Formula & Symmetry & Case & Functional & Remark & Result \\
\hline
H$_2$F$_4$ & P2$_1$/c, monoclinic & (11-2) facet & ML-r2SCAN+rVV10 & - & surface energy γ 0.16 J m⁻² \\
Be(0001) bonded to LaAlO$_3$(11−20) (rhombohedral perovskite structure) & - & - & ML-r2SCAN+rVV10 & this method failed a lab check & interface separation energy 1.19 J m⁻² \\